Approximate values from a learned model for materials that may not exist (not first-principles results).

| Crystal | Space group | Functional | Remark | Result |
|---|---|---|---|---|
| Si3H26C9N4Cl13 | P-1, no. 2 | ML-r²SCAN+rVV10 | - | estimated band gap 4.07 eV |
| amorphous SiO2–HfO2 dielectric stack incorporating a layer of Gd–Zr–O with cation fractions of 75% Gd and 25% Zr | - | ML-r2SCAN | a learned potential made the glass; this method failed a lab check; the HfO2 is largely crystalline | threshold shift -0.352 V |